formula	symmetry	system	theory	remark	result
tetragonal MgF2 (100)/cubic GaAs (110) heterostructure	-	-	ML-r2SCAN+rVV10 with HSE06 band edges	-	hole barrier from MgF2 into GaAs -6.65 eV
cubic KZnF3 (100)/trigonal SiO2 (10-11) heterostructure, lattice match 3	-	-	ML-r2SCAN+rVV10 with HSE06 band edges	-	hole barrier from KZnF3 into SiO2 0.75 eV
Na6U3I5Br10Cl3	C2/c	-	ML-r2SCAN+rVV10	-	estimated band gap 0.86 eV
LiSrF3	R3c	-	ML-r2SCAN	-	modulus of rigidity (G) 27.6 GPa
Sr6ScCr(FeO3)6	R-3	-	ML-HSE06	-	electronic contribution to the dielectric constant 4.31
alpha-bismuth tantalate	-	-	ML-HSE06	-	total (electronic + ionic) dielectric constant 50.1
C26H30Cu2N4O10	P-1	(112) slab	ML-r2SCAN+rVV10	-	ionization energy 5.40 eV
Sr2MgCO5	P3	temperature: 300	ML-r2SCAN	-	isotopically pure average lattice thermal conductivity at 300 K (r2SCAN, BTE) 2.01 W/m·K
interface of GaPSb (Sb fraction 0.25) with In0.5Al0.125Ga0.375P on a (001) AlAs0.875P0.125 substrate	-	-	ML-HSE06 + SOC	this method failed a lab check	electron barrier from GaP0.75Sb0.25 into In0.5Al0.125Ga0.375P -0.02 eV
CdTe (001)/PdSn interface	-	-	ML-r2SCAN	-	interfacial energy γ 0.75 J m⁻²
Lu2O2Te	I4/mmm	(001) surface	ML-r2SCAN+rVV10	-	E_surf 0.95 J m⁻²
Li2Mg2Sc2AlGa	R-3m	(11-26) slab	ML-PBEsol	-	E_surf 1.12 J m⁻²
TlSbSe2	R-3m	-	ML-r2SCAN	-	formation energy per atom -0.39 eV atom⁻¹
CuTiVS4	Pmma	neutral Ti vacancy defect (Va_Ti), under titanium-rich conditions	ML-r2SCAN+rVV10	-	defect formation energy 5.74 eV
Mg3Cd8PbS12	P1	-	ML-GW (G0W0 from r2SCAN)	-	estimated band gap 2.37 eV
aluminum-boron-nitrogen glass (74 at.% Al, 12 at.% B and 14 at.% N, density 2.318 g/cm³)	-	-	ML-r2SCAN+rVV10	a learned potential made the glass	Young's modulus of elasticity 123 GPa